Output of a DFT surrogate for real and hypothetical materials.

Q: What does ML-DFT-HSE06 give for Bi₂Pd₂Sr (space group I4/mmm)?
A: The predicted band gap E_g is 0.00 eV.

Task: estimate the ML-DFT-HSE06 result for YSb₃S₆ (space group P2₁/m).
Answer: predicted band gap E_g 1.49 eV